Neural-network predictions.

| compound | space group | theory | result |
|---|---|---|---|
| orthorhombic RuSe2Y3 | Immm, No. 71 | ML-r2SCAN+D4, from the Fermi surface | mean plasma frequency 2.82 eV |
| Ba12SrPd7 | R-3 | ML-DFT (r2SCAN) | plasma frequency 1.53 eV |
| tetragonal LaS2 | P4/nmm, No. 129 | ML-r2SCAN+rVV10 | plasma frequency 5.11 eV |
| Zr3RuAu | P21/m | ML-r2SCAN+rVV10 | plasma frequency 2.64 eV |